The numbers that follow are not calculations or measurements: all are machine-learned estimates of what the specified method would give. Some random noise has been added.

The Eb (positive means attraction) for neutral pair from neutral constituents obtained with estimated DFT-HSE06 for a substitutional Cl impurity at the As site next to a substitutional Mg impurity at the B site in cubic BAs is about 3.5 eV.
The binding energy (neutral pair from neutral constituents, energy released on pairing) for a defect pair of hydrogen in an interstitial position and zirconium in an interstitial position in α-germanium, according to estimated DFT-HSE06, is 2.0 eV.
Within estimated DFT-HSE06, the trap binding energy (last interstitial only, all species neutral, positive if trapped) for the defect in diamond-cubic Ge (Fd-3m) made by adding an extra Ta atom between lattice sites to the dopant-decorated vacancy Sb4V comes to 1.61 eV.
Evaluating the overall binding energy for a single Sn2Sb2V defect in diamond-cubic germanium (Fd-3m, cubic) (remark: all defects neutral) with estimated DFT-HSE06 gives 4.09 eV.
The entry for the Li_i defect at the Si(111) face beneath a layer of Mo₈P₅ (relaxed from COD 1527600) (remark: an idealized interface) records the estimated DFT-r2SCAN segregation energy (energy change on moving the dopant from inside the semiconductor to its most stable interface site) as -0.84 eV.
Density functional theory with estimated DFT-HSE06 puts the interstitial detachment energy (cost of moving the added interstitial far from the cluster, all species neutral) for a cluster of two Al substituted next to a vacancy in diamond cubic silicon with one O atom in an interstitial position attached at 2.6 eV.
Q: What is the estimated DFT-HSE06 binding energy (positive if they attract) (between neutral defects) for a Na interstitial neighboring substitutional Bi on the P site in zinc-blende indium monophosphide (F-43m)? A: about 0.40 eV.
Checked the estimated r2SCAN+rVV10 work of separation after relaxation for Cu(111) bonded to Pd₂Si(0001) (Fe2P structure) with F at a coverage of 0.57 ML in between (remark: this method has passed no lab check, and failed one on pairs that react) and got 1.02 J m-2.
Here the sequential binding energy (energy with which the preformed neutral cluster holds one further neutral interstitial) for Mo at an interstitial site bound to a complex of one vacancy and two Se on adjoining lattice sites in diamond cubic Si (Fd-3m) is given by estimated DFT-HSE06 as about 2.2 eV.
The estimated DFT-HSE06 pair binding energy (neutral defects, > 0 is attractive) for the La_Ge–Ti_i complex in diamond-cubic Ge (Fd-3m, cubic) is 2.0 eV.
Checked the estimated DFT-HSE06 binding energy (positive if they attract) (between neutral defects) for the Nb-Pt pair (Nb_{Ge}–Pt_{Ge}) in zinc-blende Si₀.₅Ge₀.₅ (modeled as an ordered alloy) and got 1.92 eV.
